Machine-learning estimates, not calculations

## film of 3C-Ag(110) on rhombohedral SrSn2As2(0001)
surrogate r²SCAN+rVV10 results
ideal work of separation (W_sep): 0.99 J/m²

## film of hexagonal MnSb(10-10) on rhombohedral ZnPtF6(12-32)
surrogate r²SCAN+rVV10 results
remark: this method failed a lab check: work of separation
ideal work of separation (W_sep): 1.41 J/m²

## film of cubic HfW2(100) on hexagonal Ti2InN(0001)
surrogate r²SCAN+rVV10 results
ideal work of separation (W_sep): 4.61 J/m²

## film of tetragonal Ba2CaWO6(110) on tetragonal AgLaOS(001)
surrogate r²SCAN+rVV10 results
ideal work of separation (W_sep): 1.36 J/m²